# Surrogate-model predictions for possibly hypothetical materials (not calculations)

crystal & method & remark & n-type Schottky barrier height [eV] \\
\hline
ML Bi$_2$Te$_3$ supported on Hf(0001) & ML-r²SCAN+rVV10 with HSE06 band edges & this method failed a lab check & -0.67 \\
ML BiOCl supported on Rh(100) & ML-r²SCAN+rVV10 with HSE06 band edges & this method failed a lab check & -0.17 \\
ML PtSe$_2$ supported on AuIn$_2$(111) & ML-r²SCAN+rVV10 with HSE06 band edges & this method failed a lab check & 0.75 \\
monolayer PtS2 on Au(100) & ML-r²SCAN+rVV10 with HSE06 band edges & this method failed a lab check & 0.91 \\
ML Bi$_2$Te$_3$ supported on Sn(101) & ML-r²SCAN+rVV10 with HSE06 band edges & this method failed a lab check & -0.65 \\
ML phosphorene supported on NbSe$_2$ & ML-r²SCAN+rVV10 with HSE06 band edges & this method failed a lab check & 1.33 \\
ML arsenene supported on Pb(111) & ML-r²SCAN+rVV10 with HSE06 band edges & this method failed a lab check & 0.59 \\
ML HfS$_2$ supported on ZrTe$_2$ & ML-r²SCAN+rVV10 with HSE06 band edges & this method failed a lab check & 0.29 \\
ML SnS supported on TiN(110) & ML-r²SCAN+rVV10 with HSE06 band edges & this method failed a lab check & 1.05 \\
ML ZrSe$_3$ supported on Co(0001) & ML-r²SCAN+rVV10 with HSE06 band edges & this method failed a lab check & 0.20 \\
ML SnO supported on Os(10$\bar{1}$0) & ML-r²SCAN+rVV10 with HSE06 band edges & this method failed a lab check & 1.95 \\
monolayer WSi2N4 on Pd(111) & ML-r²SCAN+rVV10 with HSE06 band edges & this method failed a lab check & 1.34 \\